formula	space group	system	functional	remark	result
tetragonal Cu2NiSi	I-4m2, No. 119	-	ML-r2SCAN meta-GGA	-	modulus of rigidity (G) 55 GPa
monoclinic LaTh6ScN2	Cm, No. 8	-	ML-r2SCAN meta-GGA	-	modulus of rigidity (G) 35 GPa
hexagonal Hf6NiSb2	P-62m, No. 189	-	ML-r2SCAN+rVV10	-	predicted E_g 0.0 eV
Ca2SrAg3O6	P4/m	-	ML-r2SCAN meta-GGA	-	B_0 103 GPa
Tl(0001)/ML BiOCl	-	-	ML-r2SCAN+rVV10	-	unrelaxed work of separation W_sep 0.3 J m-2
glassy arsenic-antimony-selenium (28 at.% As, 13 at.% Sb and 59 at.% Se)	-	-	ML-r2SCAN+D3	a learned potential made the glass	predicted E_g excluding tail states 1.6 eV
ZnSiAsP	I212121	Nb on Si's site	ML-HSE06 hybrid DFT	further charges may be stable	(0/-) charge transition level above the VBM 1.4 eV
glassy tantalum-antimony-sulfur (26 at.% Ta, 44 at.% Sb and 30 at.% S)	-	-	ML-r2SCAN+rVV10	a learned potential made the glass	ΔE_f -0.3 eV atom⁻¹
tetragonal Ir2CoSb	I4/mmm, No. 139	-	ML-r2SCAN meta-GGA	-	modulus of rigidity (G) 95 GPa
amorphous SiO2–HfO2 dielectric stack incorporating a layer of Li–Tm–O with cation fractions of 75% Li and 25% Tm	-	-	ML-r2SCAN meta-GGA	a learned potential made the glass; this method failed a lab check; the HfO2 is largely crystalline	Vth change -0.75 V
tetragonal PtAu2	I4/mmm, No. 139	-	ML-r2SCAN meta-GGA	-	plasma energy ħω_p 7.1 eV
ZnIn2Se4(100) [I-4]/AgTcO4(001) [I41/a] heterojunction	-	-	ML-r2SCAN+rVV10 with HSE06 band edges	-	valence band offset ΔE_v (positive if lower in AgTcO4) 1.0 eV